Estimated by a model fitted to DFT

TiO2 in I41/amd, diffusing Mn interstitials with charge +2, anatase | ML-r2SCAN | activation energy for migration: 0.84 eV
LaAlO3 in R-3c, Br interstitial, q = -1, rhombohedral | estimated r2SCAN | activation energy for migration: 1.22 eV
rock-salt TiN, N-site Ru with an adjacent N vacancy | surrogate r2SCAN | rate-limiting migration barrier: 3.76 eV
GaAs in F-43m, Ge migration by the interstitial mechanism, zinc-blende, charge +1 | ML-estimated HSE06 | migration barrier: 0.69 eV
zinc-blende ZnSe, interstitial Ti atom [+4] | ML-estimated HSE06 | long-range migration barrier: 1.81 eV
rock-salt TiC, C-site Ni with an adjacent C vacancy | surrogate r2SCAN | energy barrier for diffusion (excluding formation): 4.22 eV
tetragonal ZrO2, Si interstitial with charge 0 | estimated r2SCAN | long-range migration barrier: 1.39 eV
ZnTe in F-43m, diffusing Hf interstitials carrying total charge +1, zinc-blende | ML-predicted r2SCAN | diffusion barrier: 1.48 eV
InP in F-43m, He atom at an interstitial site carrying total charge 0, zinc-blende | surrogate r2SCAN | migration energy: 0.82 eV
4H-SiC, Hf substituting Si and migrating via a Si vacancy in the +2 charge state | ML-predicted r2SCAN | rate-limiting migration barrier: 5.54 eV
WSe2 in P63/mmc, Mo atom at an interstitial site carrying total charge +2, bulk 2H | surrogate r2SCAN | activation energy for migration: 1.3 eV
hexagonal La2O3, Re on the La site paired with a La vacancy with charge +1 | ML-predicted r2SCAN | migration barrier: 2.39 eV
ZnS in F-43m, Cu migration by the vacancy mechanism, zinc-blende, on Zn's site, paired with a vacancy of Zn, charge -3 | estimated HSE06 | migration barrier: 1.34 eV
AlN in P63mc, Co on interstitial sites with charge +2, wurtzite | surrogate HSE06 | kinetic barrier to long-range diffusion: 1.65 eV
Sc2O3, interstitially diffusing Mo carrying total charge 0, bixbyite | estimated r2SCAN | migration energy: 1.86 eV
crystalline InGaZnO4, with Ga and Zn ordered in rows, Bi atom at an interstitial site, q = +3 | ML-r2SCAN | migration enthalpy: 1.45 eV
SrTiO3 in I4/mcm, Ni migration by the interstitial mechanism, tetragonal, charge 0 | ML-estimated r2SCAN | hopping barrier for long-range diffusion: 1.03 eV
rutile SnO2, H interstitial [-1] | ML-predicted HSE06 | migration barrier: 0.68 eV
WS2 in P63/mmc, migration of interstitial P, bulk 2H, charge +1 | ML-predicted r2SCAN | long-range migration barrier: 1 eV
TaC in Fm-3m, Ca_Ta bound to a nearest-neighbour Ta vacancy, rock-salt | ML-predicted r2SCAN | migration enthalpy: 4.92 eV
hafnon, HfSiO4, I_O–V_O pair in charge state +1 | ML-r2SCAN | rate-limiting migration barrier: 4.32 eV
YOF, interstitial Sb in charge state +5, rhombohedral | ML-r2SCAN | migration barrier: 3.12 eV
Si, Zn_int^+1, diamond-cubic | surrogate r2SCAN | migration enthalpy: 0.42 eV
C, Mg_C + V_C complex in charge state -2, diamond-cubic | ML-predicted r2SCAN | activation energy for migration: 8.01 eV